These calculated values have been blurred a little, so none is exact

approximate HSE06 run on β-Ga2O3, complex of interstitial Li and the C_O substitutional defect at nearest-neighbour separation (remark: C_O–Li_i(+5) may not be converged; the host may rearrange around C_O–Li_i(+4); the host may rearrange around C_O–Li_i(+5)) finished: transition level above valence band (+5/+4) = 1.91 eV
approximate HSE06 run on hexagonal La2O3, Y substituting for La directly beside N on the O sublattice (remark: the host may rearrange around N_O–Y_La(+5); N_O–Y_La(+5) may not be converged; the host may rearrange around N_O–Y_La(+4)) finished: transition level for +5/+4 relative to the VBM = 1.25 eV
approximate HSE06 run on rhombohedral LaAlO3, Ca on La's site next to Ca on La's site finished: -1/-2 charge-state transition energy above the VBM = 0.32 eV
approximate HSE06 run on α-Al2O3, C_Al substitutional defect with Hf on the Al sublattice as its nearest neighbour (remark: C_Al–Hf_Al(-2) has rearranged away from the named sites; C_Al–Hf_Al(-3) has rearranged away from the named sites; the host may rearrange around C_Al–Hf_Al(-3)) finished: ε(-2/-3) − E_V = 5.85 eV
approximate HSE06 run on monoclinic HfO2 (P21/c), Mg on Hf's site next to W on Hf's site (remark: the host may rearrange around Mg_Hf–W_Hf(+2)) finished: E(+2/0) − E_VBM = 0.92 eV
approximate HSE06 run on Hf0.5Zr0.5O2 in hafnia's polar orthorhombic form, with Hf and Zr in alternate (001) planes, La in place of one Hf atom next to substitutional Sr on the Hf sublattice (remark: the host may rearrange around La_Hf–Sr_Hf(-1)) finished: 0/-1 charge-state transition energy above the VBM = 1.01 eV